ferroelectric orthorhombic HfO2(100) on top of tetragonal NbP(001) by ML-r2SCAN+rVV10 (remark: this method failed a lab check) => work of interfacial separation 3.0 J m⁻²
ZnIn2GeP4 in I-4 by ML-DFT (r2SCAN) => ΔE_f -0.3 eV/atom
crystalline MoNbC2 on amorphous HfSiO4 by ML-DFT (r2SCAN) (remark: a learned potential made the glass) => unrelaxed work of separation 0.9 J m⁻²
amorphous Sc2O3 on a GaAs substrate by ML-r2SCAN with hybrid band edges (remark: a learned potential made the glass; this method failed a lab check) => barrier height for electrons going from GaAs to Sc2O3 1.9 eV